Mg-terminated MgB<sub>2</sub>(0001)–Mo(110) interface
functional: ML-r²SCAN+rVV10
remark: this method failed a lab check
interfacial work of separation: 3.31 J/m2

In0.1875Ga0.8125As0.1875Sb0.8125/Al0.3125Ga0.6875Sb on InAs(001)
functional: ML-HSE06 + spin-orbit coupling
remark: this method failed a lab check
ΔE<sub>c</sub> (second layer relative to the first layer): 0.55 eV

Mo<sub>3</sub>Sc/a-Al<sub>2</sub>O<sub>3</sub>
functional: ML-r2SCAN meta-GGA
remark: a learned potential made the glass; this method failed a lab check
effective gate work function φ<sub>m</sub>,eff: 3.60 eV

(130) BaSc<sub>2</sub>TeS<sub>3</sub> surface (Cmcm)
functional: ML-r2SCAN meta-GGA
IP: 4.73 eV

amorphous Nb<sub>0.41</sub>Ta<sub>0.36</sub>Ti<sub>0.18</sub>Si<sub>0.05</sub>O<sub>2.385</sub>
functional: ML-r²SCAN+rVV10
remark: a learned potential made the glass
formation energy relative to the pure elements: -2.98 eV per atom

Bi<sub>3</sub>BS<sub>6</sub> (Pnma)
functional: ML-r2SCAN meta-GGA
m<sub>e</sub>*: 0.52 m_0

amorphous As<sub>0.05</sub>Sb<sub>0.34</sub>Te<sub>0.61</sub>
functional: ML-r²SCAN+rVV10
remark: a learned potential made the glass
Young's modulus: 20.6 GPa

largely disordered La<sub>3</sub>Ba/a-ZrO<sub>2</sub>, interfacial oxygen 2 nm⁻²
functional: ML-r2SCAN meta-GGA
remark: a learned potential made the glass; this method failed a lab check
effective gate work function φ<sub>m</sub>,eff: 3.46 eV

amorphous Al50Zr50
functional: ML-r2SCAN meta-GGA
remark: a learned potential made the glass
density (d): 5.15 g/cc

junction between SrHfO<sub>3</sub> and Sr<sub>0.5</sub>Ba<sub>0.5</sub>ZrO<sub>3</sub>, strained to NdScO<sub>3</sub> (001)
functional: an ML model of a dielectric-dependent hybrid + spin-orbit coupling
remark: this method failed a lab check
ΔE<sub>v</sub> (first layer relative to the second layer): -0.01 eV

AlN(0001)A with a hexagonal Co(10-11) overlayer, fit 2
functional: ML-r²SCAN+rVV10 with HSE06 band edges
remark: this method failed a lab check
n-type SBH: 3.05 eV

Y<sub>2</sub>C(0001)/Co<sub>2</sub>FeAl(100)
functional: ML-r²SCAN+rVV10
remark: this method failed a lab check
interfacial work of separation: 3.13 J/m2

Rb<sub>2</sub>SiTe<sub>2</sub>Se (C2/m)
functional: ML-r²SCAN+rVV10
hole effective mass m<sub>p</sub>*: 1.47 m_0

K<sub>6</sub>Ag<sub>3</sub>BiSb<sub>2</sub>S<sub>12</sub> (P-1)
functional: ML-r²SCAN+rVV10
incompressibility: 24.4 GPa

(110) CaCdBe<sub>2</sub>F<sub>8</sub> surface (I-4)
functional: ML-r2SCAN meta-GGA
surface energy γ: 0.63 J/m2

P-4m2 AlInP2(112) [zincblende (110)] on P4mm BaTiO3(110)
functional: ML-r²SCAN+rVV10 with HSE06 band edges
ΔE<sub>v</sub> (film relative to the substrate): 3.12 eV

(0001) IrSbTe<sub>4</sub> surface (P6<sub>3</sub>/mmc)
functional: ML-r2SCAN meta-GGA
workfunction: 4.83 eV

amorphous SiO<sub>2</sub>/HfO<sub>2</sub> stack with an oxide layer whose cations are 50% lithium and 50% thallium
functional: ML-r2SCAN meta-GGA
remark: a learned potential made the glass; this method failed a lab check; the HfO2 is largely crystalline
ΔV<sub>th</sub>: -1.087 V

(1-11) C<sub>6</sub>H<sub>16</sub>N<sub>2</sub>S<sub>4</sub>W surface (P-1)
functional: ML-r²SCAN+rVV10
surface energy γ: 0.16 J/m2

amorphous Lu29Hf24Ta24Pb23 oxide
functional: ML-r²SCAN+rVV10
remark: a learned potential made the glass
density (d): 8.79 g/cc

(100) NbCo<sub>2</sub>Al<sub>3</sub> surface (P4/mmm)
functional: ML-r2SCAN meta-GGA
surface energy γ: 2.60 J/m2

La<sub>5</sub>Si<sub>2</sub> (C2/c), La_Si–Si_La double antisite, charge: 0
functional: ML-r2SCAN meta-GGA
close anti-site pair energy: 2.46 eV

NaMg<sub>2</sub>RuH<sub>7</sub> (P6<sub>3</sub>/mmc)
functional: ML-r2SCAN meta-GGA
hole effective mass m<sub>p</sub>*: 9.6 m_0

amorphous Co75Zr18Mo7
functional: ML-r2SCAN meta-GGA
remark: a learned potential made the glass
density (d): 8.49 g/cc

Sc2Au6B (Fm-3m)
functional: ML-GGA-PBEsol
incompressibility: 146 GPa

Ra<sub>2</sub>Bi<sub>2</sub>O<sub>5</sub> (Pnma), Bi_Ra–Ra_Bi double antisite, charge: 0
functional: ML-r2SCAN meta-GGA
close anti-site pair energy: 1.69 eV

junction between CaSn<sub>0.25</sub>Hf<sub>0.75</sub>O<sub>3</sub> and KNb<sub>0.75</sub>Ta<sub>0.25</sub>O<sub>3</sub>, strained to SrTi<sub>0.25</sub>Ge<sub>0.75</sub>O<sub>3</sub> (001)
functional: an ML model of a dielectric-dependent hybrid + spin-orbit coupling
remark: this method failed a lab check
ΔE<sub>v</sub> (first layer relative to the second layer): -0.24 eV

Sn (I4<sub>1</sub>/amd), dilute Ti impurity
functional: ML-r2SCAN meta-GGA
impurity solution energy relative to its pure element: 0.63 eV

Sc2VPO7 (P4)
functional: ML-r²SCAN+U
remark: without LO-TO splitting
highest-frequency Γ mode without LO–TO splitting: 993 cm-1

Mo (Im-3m), dilute Sn solute
functional: ML-r2SCAN meta-GGA
impurity solution energy relative to its pure element: 0.58 eV

amorphous Si70Ca30 oxynitride with 55% N
functional: ML-r²SCAN+rVV10
remark: a learned potential made the glass
Young's modulus: 127 GPa

amorphous Si45Al32Fe23 oxynitride with 16% N
functional: ML-r²SCAN+rVV10
remark: a learned potential made the glass
formation energy relative to the pure elements: -2.53 eV per atom